Machine-learning estimates, not calculations

With surrogate HSE06, we obtain for the Cl_O-In_Zr pair in monoclinic ZrO2 (remark: shallow levels aren't counted) a ε(+2/0) referenced to the valence band edge of 0.75 eV.
Calculations on the Ta_Hf substitutional defect immediately neighbouring an interstitial Cu atom in baddeleyite-type HfO2 with ML-estimated HSE06 (remark: shallow levels aren't counted) yield a transition level above valence band (-1/-2) of 5.43 eV.